Formula	Symmetry	System	Method	Result
calcium copper germanide Ca3Cu4Ge4	Immm	(107)-oriented surface	an ML model of the study of adsorption in HSE06 (starting from r2SCAN's structures)	ΔE_F* (HSE06) -1.85 eV
beryllium magnesium telluride BeMg2Te3	Cc	(010)-oriented surface	an ML model of the study of adsorption in HSE06+D4 (starting from r2SCAN+rVV10's structures)	E_ads(S) from HSE06+D4 0.01 eV
Y2RuGa4Sn2	I4/mmm	(001) surface	ML-RPBE	DFT (RPBE) adsorption energy for H* 0.45 eV
tantalum cobalt silicide Ta2Co3Si	P63/mmc	(10-10)-oriented surface	an ML model of the study of adsorption in HSE06 (starting from r2SCAN's structures)	H2O adsorption energy (HSE06) -1.00 eV
magnesium aluminum selenide MgAl2Se4	I-4	(110)-oriented surface	an ML model of the study of adsorption in HSE06 (starting from r2SCAN+rVV10's structures)	CO adsorption energy (HSE06) -0.55 eV
Mg-Nb-Pd-Pt compound Mg3NbPd10Pt	Cmmm	(010)-oriented surface	an ML model of the study of adsorption in HSE06+D4 (starting from r2SCAN's structures)	E_ads(H) from HSE06+D4 -0.69 eV
zirconium germanide ZrGe	Pnma	(031)-oriented surface	ML-RPBE	DFT (RPBE) adsorption energy for N* -0.47 eV
yttrium telluride Y5Te8	C2/m	(20-1)-oriented surface	ML-r²SCAN	ΔE_ads(NH2) at the r²SCAN level -0.34 eV
Ti-Nb-Zn compound TiNbZn2	P4/mmm	(110)-oriented surface	ML-r²SCAN	ΔE_ads(H2O) at the r²SCAN level -0.92 eV
hafnium zirconium nickel oxide Hf3Zr3Ni2O14	P-1	(101)-oriented surface	ML-RPBE	DFT (RPBE) adsorption energy for H* 0.14 eV
iron cobalt silicide Fe2CoSi	P4/nmm	(100)-oriented surface	ML-r²SCAN	DFT-r2SCAN adsorption energy of atomic hydrogen -0.84 eV
Y-Nb-Pd compound Y3NbPd12	P4/mmm	(112)-oriented surface	ML-RPBE	RPBE E_ad(CO) -1.48 eV
indium hafnium nitride InHf3N2	P63/mmc	(10-10)-oriented surface	an ML model of the study of adsorption in HSE06+D4 (starting from r2SCAN's structures)	ΔE_ads(OH) at the HSE06-D4 level -1.94 eV
Tc-Zr compound TcZr3	P63/mmc	(20-21)-oriented surface	ML-BEEF-vdW, on RPBE's structures	energy of adsorption E_ad of oxygen at the BEEF-vdW level -3.19 eV
Hf-Co-Bi compound HfCoBi	Pnma	(301)-oriented surface	ML-RPBE	RPBE E_ad(OH) -1.53 eV
V2Cu2Si12Pd3Pt27	Cm	(100) surface	ML-r²SCAN	DFT-r2SCAN adsorption energy of atomic hydrogen -0.51 eV